Estimated by a model fitted to DFT

Task: estimate the surrogate r2SCAN+rVV10 result for Fm-3m Al(111) on Pm-3m YPd3(111).
Answer: ideal work of separation 3.38 J/m²

Task: estimate the surrogate r2SCAN+rVV10 result for an YB6(110)/Zr5Si3(10-10) junction.
Answer: ideal work of separation 4.47 J/m²

Q: What does surrogate r2SCAN+rVV10 give for a LuIr2(111)/Ta(111) junction?
A: The ideal work of separation is 5.25 J/m².

Q: What does surrogate r2SCAN+rVV10 give for a Lu2WO6(100)/LaN(100) junction?
A: The ideal work of separation is 1.47 J/m².

Task: estimate the surrogate r2SCAN+rVV10 result for R-3c Fe2O3(10-11) on F-43m YNiSb(110).
Answer: ideal work of separation 2.3 J/m²

Task: estimate the surrogate r2SCAN+rVV10 result for a LaAsTe(001)/4H SiC(11-20) junction.
Answer: ideal work of separation 1.16 J/m²

Task: estimate the surrogate r2SCAN+rVV10 result for a tetragonal PbTiO3(100)/Ca2PI(10-14) junction.
Answer: ideal work of separation 1.03 J/m²

Task: estimate the surrogate r2SCAN+rVV10 result for a Pd(100)/SrZn2As2(10-11) junction (remark: this method failed a lab check: work of separation).
Answer: ideal work of separation 2.08 J/m²

Task: estimate the surrogate r2SCAN+rVV10 result for a Ni3P(110)/Ti2C(110) junction.
Answer: ideal work of separation 4.09 J/m²

Q: What does surrogate r2SCAN+rVV10 give for a cubic CdSe(110)/NaBr(110) junction?
A: The ideal work of separation is 0.62 J/m².

Task: estimate the surrogate r2SCAN+rVV10 result for a Ti6O(0001)/Y5Ge3(0001) junction.
Answer: ideal work of separation 2.94 J/m²

Task: estimate the surrogate r2SCAN+rVV10 result for an Ag(111)/LiC(101) junction (remark: this method failed a lab check: work of separation).
Answer: ideal work of separation 0.54 J/m²